## Sr15Ce2In3Si9Ru (I4, #79)
ML-r²SCAN results
saturation magnetization: 0.016 T

## IrPdSn6 (C2/m)
ML-r²SCAN results
unscreened free-carrier plasma energy ħω_p: 3.71 eV

## RuGe4P4 (P1, #1)
ML-r²SCAN results
44 component of the elastic stiffness tensor in Voigt notation: 84.8 GPa

## Y3IrGa3Sn2 (P-62m)
ML-r²SCAN results
bulk resistivity times mean free path along the axis where the product is largest: 34.6 ×10⁻¹⁶ Ω m²

## ThInIrPt (F-43m, #216)
ML-r²SCAN results
mean atomic volume: 20.9 Å3/atom

## Bi8MoAs7S24 (P1, #1)
ML-HSEsol results
saturation magnetization: 0.014 T

## Ca3Ti5In3NiGe3 (P-62m)
ML-r²SCAN results
net magnetization: 0.001 Bohr magnetons per atom

## Hf3MoAl (Cmcm, #63)
ML-r²SCAN results
interband imaginary permittivity ε″ at 1.25 eV: 33.4

## Ca3Ag2Ge2 (C2/m)
ML-r²SCAN results
volumetric mass density: 4.70 g/cm³

## Mg4Ag15In (P4/mmm, #123)
ML-r²SCAN results
bandwidth of hyperbolic dispersion: 0.000 eV

## Sc3Ni18AsTe16 (I4/mmm, #139)
ML-r²SCAN results
absorption cross section per unit volume of a small sphere in water from 400 to 700 nm: 20.4 μm²/μm³

## calcium pyrovanadate (C2/m, #12), Mo incorporated on the vanadium sublattice (Mo_{V}), at the chemical potential limit most favorable to the defect
ML-r2SCAN with HSE06 band edges results
remark: further charges may be stable
formation energy (charge -1, Fermi level at VBM): 5.43 eV

## TiVWRh (P4mm, #99)
ML-r²SCAN results
density of electronic states at ε_F: 0.451 per eV per atom

## Sc2PdAl (Amm2, #38)
ML-r²SCAN results
minimum plasma frequency: 2.28 eV

## DyHS (P63/mmc)
ML-r2SCAN+rVV10 shifted to the HSE06 gap results
long-wavelength index of refraction: 2.62

## CsRb2ZnH5 (I4/mcm, #140)
ML-r2SCAN shifted to the HSE06 gap results
ideal PCE at 0.5 μm absorber thickness (direct transitions only): 0.1 %

## CdBeO2 (Pc, #7)
ML-r²SCAN results
E_coh: 4.65 eV/atom

## Y2PtSe (Cmcm, #63)
ML-r²SCAN results
⟨ε_2^inter⟩ (800–2500 nm): 18.7

## NiPdTeO6 (P1, #1)
ML-r2SCAN+U results
Debye temperature θ_D from the average phonon frequency: 771 K

## Zr13Ag3Te19C2S (P1)
ML-r²SCAN results
Drude plasma energy (maximum over directions): 2.16 eV

## YOsH5 (Cmcm, #63)
ML-r²SCAN results
predicted direct gap E_g,dir with spin-orbit coupling included: 1.75 eV

## BaNiTiTe3 (Cmcm, #63)
ML-r²SCAN results
magnon energy bandwidth: 128 meV

## Ag2SMnO4 (P2/m, #10)
ML-HSE06 results
below-gap reflectance: 0.117

## Ra2HCl2F (P4/nmm, #129)
ML-r2SCAN and HSE06 results
index of refraction (n): 1.72

## MnNbAl2Cr2W2 (C2/m)
ML-r²SCAN results
absorptive part ε_2 of the complex permittivity for 633 nm light: 28.2

## BaSrZn2Se4 (P2/m), at 300 K
ML-r2SCAN+rVV10 results
phonon frequency below which 50% of the heat is carried: 37.3 1/cm

## CaCu2As2 (I4/mmm, #139)
ML-r²SCAN results
mean atomic volume: 17.6 Å3/atom

## Sr2Rh5Sn4 (Fmmm)
ML-r²SCAN results
Drude plasma energy (maximum over directions): 5.17 eV

## Na2CaH6PbO10 (P2_1, #4)
ML-r2SCAN+rVV10 shifted to the HSE06 gap results
direct absorption edge (α = 1 μm⁻¹): 3.64 eV

## Mg2Rh3Ir (R-3m)
ML-r²SCAN results
T_D: 364 K

## Sr3Y3Zn2Cu3Te11 (P4, #75)
ML-r2SCAN+rVV10 results
E_coh: 4.01 eV/atom

## Sc2As3O9F3 (P6_3/m, #176), for T = 300 K
ML-r²SCAN results
median group velocity of heat-carrying phonons: 2.19 km/s